| Formula | Symmetry | System | Method | Remark | Result |
|---|---|---|---|---|---|
| β-titanium | - | isolated Pd solute atom | ML-DFT-r2SCAN | - | heat of solution with respect to the pure elemental solute -1.23 eV |
| hexagonal VLiGe₂N₄ | P6₃/mmc, hexagonal | - | ML-r²SCAN+rVV10 | - | predicted band gap 0.21 eV |
| tetragonal WPt₃Lu₁₀Se₆ | I4mm, tetragonal | (100) surface plane | ML-DFT-r2SCAN | - | work function 3.41 eV |
| triclinic Y₂MnBBi | P1̄, triclinic | (010) surface plane | ML-r²SCAN+rVV10 | - | work function 3.81 eV |
| Cs3RbPb6Se12 | P-3m1 | - | ML-DFT-r2SCAN | - | bulk modulus K 20.5 GPa |
| Sr₃V₂O₈(0001)/GaAs(110) interface | - | - | ML-r²SCAN+rVV10 with HSE06 band edges | - | valence-band offset (film minus the substrate) -2.02 eV |
| monoclinic AgSi₃Sc | P2₁/m, monoclinic | - | ML-DFT-r2SCAN | - | bulk modulus K 96 GPa |
| cubic zirconium oxysulfide (ZrOS) | P2₁3, cubic | Al-for-Zr substitution | ML-DFT-HSE06 | further charges may be stable | acceptor ionization energy (0/−) 0.59 eV |
| CaPt on amorphous ZrO2 | - | - | ML-DFT-r2SCAN | a learned potential made the glass; this method failed a lab check | effective metal work function 3.60 eV |
| Li₂PdO₂(001) on a Sr₂Ge(100) substrate | - | - | ML-r²SCAN+rVV10 | this method failed a lab check | ideal work of separation 1.30 J/m^2 |
| Nb3Au on ZnTe(001) | - | - | ML-r²SCAN with HSE06 band edges | this method failed a lab check | n-type Schottky barrier 1.36 eV |
| monoclinic W₂VCrO₈ | Cm, monoclinic | calculated at 300 K | ML-r²SCAN+U | - | κ_L (isotopically pure) 19.2 W m⁻¹ K⁻¹ |
| BaSnO3/YInO3 on LaSc0.5In0.5O3(001) | - | - | an ML model of a dielectric-dependent hybrid with spin–orbit coupling | this method failed a lab check | valence-band offset (first layer minus the second layer) -0.65 eV |
| monoclinic ruthenium diarsenide (RuAs₂) | P2₁/c, monoclinic | - | ML-r²SCAN+rVV10 | - | predicted band gap 0.49 eV |
| amorphous SiO₂/HfO₂ gate stack with 75% C–25% Tb oxide dipole layer | - | - | ML-DFT-r2SCAN | a learned potential made the glass; this method failed a lab check; the HfO2 is largely crystalline | Vth change -0.505 V |
| orthorhombic NiLuCdOF₅ | Pna2₁, orthorhombic | - | ML-r²SCAN+rVV10, without spin-orbit coupling, over all directions | - | electron effective mass m* 0.54 m_e |
| amorphous Al54Y27Si19 oxide | - | - | ML-DFT-r2SCAN | a learned potential made the glass | predicted bandgap with tail states 4.41 eV |
| orthorhombic Sc₂PbTe₃Se | Pnma, orthorhombic | - | ML-DFT-r2SCAN | without LO-TO splitting | highest Γ-point phonon frequency 257 1/cm |
| Zn5Ga10Ge5As4P16 | I-4 | - | ML-DFT-r2SCAN | - | bulk modulus K 83 GPa |
| CaZr2Mg2 | P4/nmm | - | ML-DFT-r2SCAN | - | ΔH_f 0.05 eV per atom |
| glassy As₂₄Ga₅Sb₃₀Se₄₁ | - | - | ML-r²SCAN+D3 | a learned potential made the glass | predicted band gap E_g excluding band-tail states 1.32 eV |
| amorphous SiO₂/HfO₂ gate stack with 75% Dy–25% Na oxide dipole layer | - | - | ML-DFT-r2SCAN | a learned potential made the glass; this method failed a lab check; the HfO2 is largely crystalline | Vth change -0.805 V |
| tetragonal hafnium germanate (HfGeO₄) | I4₁/amd, tetragonal | - | ML-r²SCAN0 | - | ΔH_f -2.88 eV per atom |
| Cr(100)/GaS monolayer contact | - | - | ML-r²SCAN+rVV10 with HSE06 band edges | this method failed a lab check | n-type Schottky barrier 1.57 eV |
| Ca7Sr5W4N16 | P21 | - | ML-DFT-HSE06 | - | predicted band gap 3.48 eV |
| monoclinic Lu₂GeO₅ | C2/c, monoclinic | H interstitial, at the allowed chemical potentials that minimize its formation energy | ML-r²SCAN with HSE06 band edges | further charges may be stable | energy of defect formation with the Fermi level at the gap centre 0.58 eV |
| cubic AuMg₃ | Pm3̄m, cubic | - | ML-DFT-r2SCAN | - | electrical resistivity at 300 K 6.1 uOhm cm |
| orthorhombic PbCsF₅ | Imma, orthorhombic | - | ML-DFT-r2SCAN | - | hole mass 6.6 m_e |
| triclinic SnCo₄Cd₉Te₁₁S₆ | P1, triclinic | calculated at 300 K | ML-DFT-r2SCAN | - | κ_L (isotopically pure) 2.13 W m⁻¹ K⁻¹ |
| CaSO4 | Cmcm | (130) surface, from the bulk band edges | ML-DFT-r2SCAN | - | ionisation energy 7.73 eV |
| crystalline Hf₃ScN₄ electrode on a-Al₂O₃ | - | - | ML-DFT-r2SCAN | a learned potential made the glass | ideal work of separation with unrelaxed surfaces 1.21 J/m^2 |
| β-Al1.25In0.25Ga0.5O3/β-Al0.75Ga1.25O3 on β-Al1.25In0.25Ga0.5O3(001) | - | - | an ML model of a dielectric-dependent hybrid with spin–orbit coupling | this method failed a lab check | conduction-band offset (second layer minus the first layer) 0.01 eV |